Estimated by a model fitted to DFT

With estimated r2SCAN+rVV10, we obtain for the P-3m1 HfTe2(0001)/P63/mmc NiSb(10-11) interface a separation work of 0.91 J m⁻². With estimated r2SCAN+rVV10, we obtain for the Pm-3n Nb3Pt(110)/C2/m Hf2Te(100) interface a separation work of 2.92 J m⁻². With estimated r2SCAN+rVV10, we obtain for P3121 Te(10-10) on I-42m Cu2CdSiTe4(110) a separation work of 0.39 J m⁻². With estimated r2SCAN+rVV10, we obtain for Cu3Au(111) on a ReO3(110) substrate (remark: this method has passed no lab check, and failed one on pairs that react) an ideal work of separation (W_sep) of 0.84 J m⁻². With estimated r2SCAN+rVV10, we obtain for Aea2 Si2CN4(100) on Fm-3m Na2Se(111) a separation work of 0.63 J m⁻². With estimated r2SCAN+rVV10, we obtain for P63/mmc Zn(10-10) on P63/mmc Cr2AlC(0001) a separation work of 3.66 J m⁻². With estimated r2SCAN+rVV10, we obtain for Im-3m Na(100) on I4/m Ba2CaWO6(110) (remark: this method failed a lab check: work of separation) a separation work of 0.99 J m⁻². Calculations on the Fm-3m ErAs(100)/I41/amd Mg2NF(001) interface with estimated r2SCAN+rVV10 (remark: this method failed a lab check: work of separation) yield a separation work of 1.4 J m⁻². With estimated r2SCAN+rVV10, we obtain for the P-421c Pd4Se(110)/Fm-3m Au(100) interface a separation work of 3.07 J m⁻². With estimated r2SCAN+rVV10, we obtain for the Pm-3m KMgH3(110)/P-4m2 InGaAs2(001) [zincblende (100)] interface a separation work of 0.93 J m⁻². Calculations on the I4/mcm CuAl2(211)/Fm-3m CeO2(111) interface with estimated r2SCAN+rVV10 (remark: this method failed a lab check: work of separation) yield a separation work of 1.74 J m⁻². Calculations on Pd(001) on a Nb2O5(110) substrate with estimated r2SCAN+rVV10 (remark: this method failed a lab check: a work of adhesion's change between two substrates) yield an ideal work of separation (W_sep) of 1.17 J m⁻². With estimated r2SCAN+rVV10, we obtain for the P63/mmc Ho(10-10)/Pnma NiSi(011) interface a separation work of 3.92 J m⁻². With estimated r2SCAN+rVV10, we obtain for the C2/m Sr2Ru3O10(100)/R-3m Bi3Se4(0001) interface a separation work of 0.29 J m⁻². With estimated r2SCAN+rVV10, we obtain for the P63/mmc Mg(0001)/P63/mmc MnSb(10-11) interface a separation work of 1.62 J m⁻². With estimated r2SCAN+rVV10, we obtain for the Cmcm ScGe(111)/Cmc21 Ca3Ti2O7(110) interface (remark: this method failed a lab check: work of separation) a separation work of 0.99 J m⁻². With estimated r2SCAN+rVV10, we obtain for the P6422 TaSi2(0001)/P4/mbm Mo3B2(110) interface a separation work of 4.87 J m⁻². Calculations on Ta(110) on a Bi2O3(−101) substrate with estimated r2SCAN+rVV10 (remark: this method failed a lab check: a work of adhesion's change between two substrates) yield an ideal work of separation (W_sep) of 2.68 J m⁻². With estimated r2SCAN+rVV10, we obtain for the R-3 MgPSe3(0001)/R-3 YI3(0001) interface a separation work of 0.18 J m⁻². Calculations on Pm-3m LiTl(110) on Pnnm FeP2(001) with estimated r2SCAN+rVV10 (remark: this method failed a lab check: work of separation) yield a separation work of 1.87 J m⁻². With estimated r2SCAN+rVV10, we obtain for the Ibam Ti6Ge5(010)/Pm-3m YbHg(100) interface a separation work of 2.33 J m⁻². Calculations on the P4/nmm LaSF(001)/I-42d CuInSe2(101) interface with estimated r2SCAN+rVV10 yield a separation work of 0.36 J m⁻². With estimated r2SCAN+rVV10, we obtain for the Cmcm Pd3Te2(010)/P-6m2 WN(10-10) interface a separation work of 1.19 J m⁻². Calculations on R-3m Bi(01-12) on R-3m MoB2(01-12) with estimated r2SCAN+rVV10 yield a separation work of 2.06 J m⁻². With estimated r2SCAN+rVV10, we obtain for the I4/mcm Ta2Ni(211)/Fm-3m LiBr(100) interface (remark: this method failed a lab check: work of separation) a separation work of 0.74 J m⁻². Calculations on the I-42m Cu2ZnGeS4(110)/Fd-3m MgSc2S4(110) interface with estimated r2SCAN+rVV10 yield a separation work of 1.38 J m⁻². Calculations on the P6222 NbGe2(0001)/P-31c Ti3O(0001) interface with estimated r2SCAN+rVV10 yield a separation work of 4.68 J m⁻². Calculations on the C2/m NbSb2(20-1)/Fm-3m CoSi2(111) interface with estimated r2SCAN+rVV10 yield a separation work of 1.74 J m⁻². With estimated r2SCAN+rVV10, we obtain for the Pm-3m YPt3(111)/I4/mcm V5Si3(101) interface a separation work of 3.89 J m⁻². Calculations on CuPd(110) on an OsB2(110) substrate with estimated r2SCAN+rVV10 (remark: this method has passed no lab check, and failed one on pairs that react) yield an ideal work of separation (W_sep) of 3.6 J m⁻². With estimated r2SCAN+rVV10, we obtain for the P-3m1 MgI2(01-11)/Pbca ZnSb(010) interface a separation work of 0.29 J m⁻². With estimated r2SCAN+rVV10, we obtain for the Fm-3m Li2S(111)/Fd-3m C(110) interface a separation work of 0.6 J m⁻².